{"formula": "amorphous In57Ga22Y21 oxide", "xc": "ML-r2SCAN+rVV10", "remark": "a learned potential made the glass", "formation energy E_f [eV atom⁻¹]": -2.25}
{"formula": "Sn2Na3ClF6", "sg": "R-3c", "case": "point defect V_F", "xc": "ML-r2SCAN with HSE06 band edges", "remark": "further charges may be stable", "(+/0) defect level above the top of the valence band [eV]": 3.01}